Output of a DFT surrogate for known or invented materials (not first-principles results)

Crystal  Space group  System  Theory  Remark  Result
magnesium selenide (MgSe)  #129  -  ML-DFT-HSE06  -  predicted VBM–CBM gap 3.03 eV
Cl in Mo at 700 K  -  -  ML-DFT-r2SCAN  -  grain-boundary segregation free energy ΔG$_{seg}$ -2.23 eV
Zn0.0625Cd0.9375Te/CdS0.1875Te0.8125 on GaSb(001)  -  -  ML-HSE06 + spin-orbit coupling  this method failed a lab check  ΔE$_{v}$ (Zn$_{0.0625}$Cd$_{0.9375}$Te relative to CdS$_{0.1875}$Te$_{0.8125}$) 0.17 eV
Sb$_{2}$OSe$_{2}$  #12  -  ML-r2SCAN+rVV10  -  mean κ$_{lat}$ at 300 K with no phonon–isotope scattering (r2SCAN phonon BTE) 2.11 W/m-K
amorphous Ge$_{12}$S$_{83}$Se$_{5}$  -  -  ML-r2SCAN+rVV10  a learned potential made the glass  elastic modulus (E) 10.6 GPa
BaSc$_{3}$ZnSi$_{3}$O$_{13}$  #2  T/K = 300  ML-DFT-r2SCAN  -  lattice thermal conductivity without isotope scattering 3.3 W/m-K
Y$_{6}$Si$_{2}$TeSe$_{3}$  #12  -  ML-r2SCAN+rVV10  -  shear modulus 48.6 GPa
LaCrMoSe$_{6}$  #26  -  ML-PBEsol+U  -  static k value 22.4
La3VNi2  Fd-3m  La and V on each other's sites, charge: 0  ML-DFT-r2SCAN  -  antisite pair formation energy (nearby sites) 1.44 eV
amorphous Sc45As28Si27 oxide  -  -  ML-DFT-r2SCAN  a learned potential made the glass  formation energy -2.95 eV atom⁻¹
AcNiC$_{2}$  #129  -  ML-DFT-r2SCAN  -  shear modulus 55 GPa
Na3Ag4Au4  Immm  -  ML-DFT-r2SCAN  -  ΔE$_{f}$ -0.18 eV atom⁻¹